Formula, Space group, Method, Remark, Result
Ti2Pd/β-Ga2O3(100) Schottky junction, -, ML-DFT (r2SCAN), -, interface energy -2.91 J/m²
Ba4As2S, "I-42d, tetragonal", ML-HSE06+D3, -, predicted band gap 1.77 eV
amorphous Ge20Si4As69S7, -, ML-r²SCAN+D3, a learned potential made the glass, predicted gap without tail states 1.32 eV
iodine in copper at 550 K, -, ML-DFT (r2SCAN), -, free energy of segregation to grain boundaries -1.29 eV